Approximate values from a learned model for materials that may not exist

[an ML model of a dielectric-dependent hybrid + SOC] interface of CaSn0.25Ti0.75O3 with BaSnO3, (001) orientation, at the in-plane lattice constant of PbSnO3 (remark: this method failed a lab check): ΔEc (second layer relative to the first layer) = -0.98 eV